Calculated results with some random noise added

Compound  Space group  System  Theory  Remark  Result
wurtzite AlN  P63mc  B on Al's site next to O on N's site  approximate HSE06 hybrid DFT  -  E_bind for B_Al^0 + O_N^0 ⇌ (B_Al–O_N)^0 (isolated defects minus complex) 1.55 eV
MgO  Fm-3m  B on Mg's site next to F on O's site  approximate HSE06 hybrid DFT  B_Mg–F_O can rearrange into a lower defect  E_bind for B_Mg^+1 + F_O^+1 ⇌ (B_Mg–F_O)^+2 (isolated defects minus complex) 0.24 eV